- crystalline Tc/ZrO2: ML-r²SCAN (remark: a learned potential made the glass) work of separation W_sep without relaxation 2.41 J/m^2
- C7H9N3O4 [P-1]: ML-r²SCAN electron band mass 6.9 m_e